- intermetallic Sr2PtAu (P21/m, No. 11): ML-r²SCAN maximum plasma frequency 4.54 eV
- silver palladium telluride AgPd2Te3 (Pnna, No. 52): ML-r²SCAN maximum plasma frequency 2.94 eV
- lanthanum bismuth selenide La6BiSe5 (C2/m, No. 12): ML-r²SCAN+rVV10 maximum plasma frequency 3.80 eV
- intermetallic Zr2Ta6TiAu3 (P42/mmc, No. 131): ML-r²SCAN maximum plasma frequency 2.88 eV
- intermetallic Ir3Li2Ga4 (C2/m, No. 12): ML-r²SCAN maximum plasma frequency 5.54 eV
- TbRh2Ge2 (I4/mmm): ML-r²SCAN maximum plasma frequency 5.09 eV
- Y2Lu4Hf2ScAg9Pt6 (P4mm, No. 99): ML-r²SCAN maximum plasma frequency 4.40 eV
- intermetallic La3ScCu20Pt24 (Imma, No. 74): ML-r²SCAN maximum plasma frequency 3.75 eV
- AlW4Si2 (P42/mnm): ML-r²SCAN maximum plasma frequency 4.08 eV
- Co3Si2Ni3O4 (C2/m): ML-r²SCAN maximum plasma frequency 2.74 eV
- BaCa3Pd (Cmc21): ML-r²SCAN+rVV10 maximum plasma frequency 1.99 eV
- Y2Er3Mn6Si6As4Ir4 (I4/mmm, No. 139): ML-r²SCAN maximum plasma frequency 2.43 eV
- La2Co7Si9Ru3 (Amm2, No. 38): ML-r²SCAN maximum plasma frequency 3.04 eV
- intermetallic IrCa3 (Pmmn, No. 59): ML-r²SCAN maximum plasma frequency 3.17 eV
- intermetallic MgPd2Bi (P4/mmm, No. 123): ML-r²SCAN maximum plasma frequency 6.12 eV
- strontium thorium hafnium nitride Sr2Th3Hf5N10 (C2/m, No. 12): ML-r²SCAN maximum plasma frequency 4.58 eV